Estimates, from a fitted model

# ML-estimated elastic constant C12 [GPa]; ML-estimated volume per atom [Å³]; ML-estimated Debye temperature [K]; ML-estimated incompressibility [GPa]
Na0.8Tl0.2F is 22.5, 14.88, 320, 38
Si1 Ta3 is 144, 16.65, 280, 210
Pd0.81Ta0.19 is 176, 14.89, 300, 210
Br6 Rb2 S1 (Fm-3m) is 11.9, 31.6, 140, 16
Im-3m V0.9Cr0.1 is 124, 13.61, 410, 170
Hf0.8Pr0.2O1.909 is 120, 12.62, 440, 180
Fm-3m TaC0.9114H0.0186 is 134, 10.98, 590, 340
Pb0.9Ba0.1O1.968 is 94, 14.36, 280, 120
Ag3 Si1 is 87, 16.30, 250, 110
Cd2 La1 is 36.2, 26.6, 180, 48
F7 Hg1 Mg3 is 55, 12.23, 380, 77
Ni0.02Ti0.98B1.97 is 59, 8.55, 1200, 250
Al8 Cr4 Dy1 is 37.7, 15.75, 510, 110
C1 Cr6 Hg3 Mn1 S15 is 49.7, 19.29, 250, 73
F14 Gd1 K2 Sm3 is 44.8, 14.68, 320, 68
SrBrCl is 19.2, 28.6, 210, 35